Surrogate-model predictions

compound; theory; remark; work of separation [J/m²]
tetragonal BiOBr(001) covered by face-centered cubic Pt(110); surrogate r²SCAN+rVV10; this method failed a lab check: work of separation; 0.75
cubic Nb₃Sn(110) covered by D88 Ti₅Si₃(101̄0); surrogate r²SCAN+rVV10; -; 5.28
Pmn21 Cu3PSe4(010) on P63mc ZnS(10-10); surrogate r²SCAN+rVV10; -; 0.54
Fm-3m CoSi2(111) on F-43m GaN(111)A; surrogate r²SCAN+rVV10; this method failed a lab check: work of separation; 2.67
pyrite-type PdSb₂(100) covered by orthorhombic CuTe(001); surrogate r²SCAN+rVV10; -; 0.36
cubic Mo₃Ge(111) covered by tetragonal YB₄(100); surrogate r²SCAN+rVV10; -; 3.28
orthorhombic Sr₃As₄(010) covered by cubic PbSe(100); surrogate r²SCAN+rVV10; -; 0.7
rhombohedral SrSn₂As₂(0001) covered by tetragonal TaMoN(001); surrogate r²SCAN+rVV10; -; 0.81
tetragonal BaSrTi₂O₆(110) [perovskite (100)] covered by tetragonal NbAs(001); surrogate r²SCAN+rVV10; this method failed a lab check: work of separation; 2.57
Cu3Au-type HfIr₃(111) covered by cubic BaMoO₃(111); surrogate r²SCAN+rVV10; -; 4.65
Fm-3m ScS(100) on I4/mmm Y2BiO2(103); surrogate r²SCAN+rVV10; -; 1.04
tetragonal Nb₄O₅(100) covered by tetragonal Nb₃Si₂(100); surrogate r²SCAN+rVV10; -; 3.66